According to ML-HSE06, monoclinic sodium aluminum tungstate in C2/c (remark: without LO-TO splitting) has a highest-frequency Γ mode without LO–TO splitting of 1043 cm-1.
At the ML-HSE06 level, trigonal La9Si6O26 in P3 (remark: without LO-TO splitting) shows a highest-frequency Γ mode without LO–TO splitting of 1021 cm-1.
At the ML-r²SCAN level, rhombohedral Th2Zr2TaN7 in R3m (remark: without LO-TO splitting) shows a highest-frequency Γ mode without LO–TO splitting of 742 cm-1.
According to ML-PBEsol+U, monoclinic FeSn2SbO8 in Pc (remark: without LO-TO splitting) has a highest-frequency Γ mode without LO–TO splitting of 765 cm-1.
At the ML-r2SCANh level, tetragonal CaMgS2 in P4/mmm (remark: without LO-TO splitting) shows a highest-frequency Γ mode without LO–TO splitting of 281 cm-1.
At the ML-r²SCAN level, monoclinic Ni3PdSi4 in P21/m (remark: without LO-TO splitting) shows a highest-frequency Γ mode without LO–TO splitting of 420 cm-1.
At the ML-r2SCANh level, monoclinic Pb2Ti6O11N2 in Cm (remark: without LO-TO splitting) shows a highest-frequency Γ mode without LO–TO splitting of 893 cm-1.
According to ML-r2SCAN+U, orthorhombic Ga2Co6IrF21 in C2221 (remark: without LO-TO splitting) has a highest-frequency Γ mode without LO–TO splitting of 609 cm-1.
According to ML-r²SCAN, monoclinic Ca3EuNbAs3O14 in P21/c (remark: without LO-TO splitting) has a highest-frequency Γ mode without LO–TO splitting of 901 cm-1.
According to ML-r²SCAN, orthorhombic SrBi(SO3)2Br in Cmc21 (remark: without LO-TO splitting) has a highest-frequency Γ mode without LO–TO splitting of 1104 cm-1.
According to ML-r2SCAN+rVV10, monoclinic Cs2Li2CeSe4 in C2/m (remark: without LO-TO splitting) has a highest-frequency Γ mode without LO–TO splitting of 358 cm-1.
At the ML-r²SCAN level, orthorhombic LaCTeO5 in Pbca (remark: without LO-TO splitting) shows a highest-frequency Γ mode without LO–TO splitting of 1559 cm-1.
At the ML-r²SCAN level, triclinic Ti3Ga2Cu2O10 in P1 (remark: without LO-TO splitting) shows a highest-frequency Γ mode without LO–TO splitting of 780 cm-1.
At the ML-r2SCANh level, Sr5Zr2Ti3O15 in I-4 (remark: without LO-TO splitting) shows a highest-frequency Γ mode without LO–TO splitting of 838 cm-1.
At the ML-PBE0 level, rhombohedral Rb6PbF8 in R-3 (remark: without LO-TO splitting) shows a highest-frequency Γ mode without LO–TO splitting of 303 cm-1.
According to ML-r2SCAN+rVV10, monoclinic Rb2Zn2PdCl8 in C2/m (remark: without LO-TO splitting) has a highest-frequency Γ mode without LO–TO splitting of 366 cm-1.
According to ML-r²SCAN, Ti3NiGa2N in Fd-3m (remark: without LO-TO splitting) has a highest-frequency Γ mode without LO–TO splitting of 532 cm-1.
According to ML-r2SCAN0, ZnF2 in P42/mnm (remark: without LO-TO splitting) has a highest-frequency Γ mode without LO–TO splitting of 522 cm-1.
According to ML-r²SCAN, tetragonal barium orthogermanate in I4/mmm (remark: without LO-TO splitting) has a highest-frequency Γ mode without LO–TO splitting of 544 cm-1.
According to ML-r²SCAN, monoclinic Nd2(SeO4)3 in Cm (remark: without LO-TO splitting) has a highest-frequency Γ mode without LO–TO splitting of 975 cm-1.
At the ML-PBEsol+U level, monoclinic Ba4OsPdO8 in P21/c (remark: without LO-TO splitting) shows a highest-frequency Γ mode without LO–TO splitting of 713 cm-1.
According to ML-r²SCAN, orthorhombic Ag2FeF5 in Immm (remark: without LO-TO splitting) has a highest-frequency Γ mode without LO–TO splitting of 515 cm-1.
According to ML-r²SCAN, Aurivillius-phase Bi2W2O9 in Pbcn (remark: without LO-TO splitting) has a highest-frequency Γ mode without LO–TO splitting of 982 cm-1.
At the ML-HSE06 level, monoclinic Ti3SnO8 in P2 (remark: without LO-TO splitting) shows a highest-frequency Γ mode without LO–TO splitting of 829 cm-1.
According to ML-r²SCAN, monoclinic Sr3Er2Cu2PtO10 in C2/m (remark: without LO-TO splitting) has a highest-frequency Γ mode without LO–TO splitting of 654 cm-1.
According to ML-r²SCAN, cubic Dy8TiSn3O20 in Pm-3m (remark: without LO-TO splitting) has a highest-frequency Γ mode without LO–TO splitting of 769 cm-1.
According to ML-r2SCAN+rVV10, RaIBr in Pnma (remark: without LO-TO splitting) has a highest-frequency Γ mode without LO–TO splitting of 117 cm-1.
According to ML-r2SCANh, cubic Ba3CaGeN4 in P213 (remark: without LO-TO splitting) has a highest-frequency Γ mode without LO–TO splitting of 667 cm-1.
According to ML-r²SCAN, triclinic Ge2O3F2 in P-1 (remark: without LO-TO splitting) has a highest-frequency Γ mode without LO–TO splitting of 885 cm-1.
According to ML-r²SCAN, monoclinic cadmium metasilicate in C2/m (remark: without LO-TO splitting) has a highest-frequency Γ mode without LO–TO splitting of 1036 cm-1.
At the ML-r²SCAN level, orthorhombic TlCuPdF5 in Imma (remark: without LO-TO splitting) shows a highest-frequency Γ mode without LO–TO splitting of 532 cm-1.
According to ML-r2SCAN+rVV10, triclinic BaSr3Ca2Mn3Se9 in P-1 (remark: without LO-TO splitting) has a highest-frequency Γ mode without LO–TO splitting of 248 cm-1.